Surrogate-model predictions

wurtzite AlN, interstitial Si (Si_i) diffusion, q = -2 / surrogate r2SCAN / migration barrier 1.5 eV
α-quartz GeO2, interstitial Ag (Ag_i) diffusion, q = 0 / ML-estimated r2SCAN / migration barrier 0.2 eV
garnet Y3Al5O12, interstitial Fe (Fe_i) diffusion, q = +2 / estimated r2SCAN / migration barrier 0.81 eV
wurtzite BeO, diffusion of Be-site Re via Be vacancies, q = +1 / ML-predicted r2SCAN / migration barrier 2.8 eV
zinc-blende GaAs, diffusion of Ga-site Fe via Ga vacancies, q = -3 / ML-predicted HSE06 / migration barrier 1.97 eV
HfO2 (Pca21), Mn migration by the interstitial mechanism, polar orthorhombic, charge +2 / ML-predicted r2SCAN / migration barrier 2.83 eV
TiO2 (I41/amd), Mn migration by the vacancy mechanism, anatase, on Ti's site, paired with a vacancy of Ti, charge -4 / estimated r2SCAN / migration barrier 2.37 eV
diamond-cubic C, interstitial Ag (Ag_i) diffusion, q = +1 / surrogate HSE06 / migration barrier 2.52 eV
3C-SiC, interstitial O (O_i) diffusion, q = -2 / ML-predicted r2SCAN / migration barrier 2.9 eV
orthorhombic Si2N2O, interstitial Mn (Mn_i) diffusion, q = +3 / ML-estimated r2SCAN / migration barrier 0.59 eV
wurtzite ZnO, interstitial Ru (Ru_i) diffusion, q = +4 / ML-estimated r2SCAN / migration barrier 1.57 eV
zinc-blende BAs, diffusion of B-site Li via B vacancies, q = -1 / estimated HSE06 / migration barrier 3.59 eV
zinc-blende GaSb, interstitial Pt (Pt_i) diffusion, q = 0 / ML-estimated r2SCAN / migration barrier 0.48 eV
zinc-blende ZnTe, diffusion of Zn-site Nb via Zn vacancies, q = +1 / ML-predicted r2SCAN / migration barrier 1.57 eV
GaP (F-43m), Nb migration by the interstitial mechanism, zinc-blende, charge +1 / estimated r2SCAN / migration barrier 1.3 eV
bixbyite In2O3, interstitial C (C_i) diffusion, q = +4 / ML-predicted r2SCAN / migration barrier 1.7 eV